Within ML-r²SCAN, CuGe₃La₂Pd₄ (P4̄m2) is found to have a bulk modulus of 116 GPa. Within ML-r2SCAN with HSE06 band edges, a F dopant on an O site in BaO₃Sr₂ (Immm) (remark: further charges may be stable) is found to have a (+/0) donor level above the valence band of 3.95 eV.